Estimated by a model fitted to DFT

Calculations on Pnnm OsP2(101) on Pa-3 RuSe2(100) with ML-estimated r²SCAN+rVV10 yield a work of separation (WoS) of 2.62 J/m². Calculations on the P63/mmc Zn (10-10)/Pm-3m HoMg (110) interface with ML-estimated r²SCAN+rVV10 yield a work of separation (WoS) of 2.12 J/m². With ML-estimated r²SCAN+rVV10, we obtain for the P63/mmc NbSe2 (0001)/I4/mmm Cs2HgO2 (001) interface (remark: this method failed a lab check: work of separation) a work of separation (WoS) of 0.36 J/m². With ML-estimated r²SCAN+rVV10, we obtain for the P-62m Pt2Ge (10-10)/P-3m1 Zr5Te6 (11-20) interface a work of separation (WoS) of 2.59 J/m².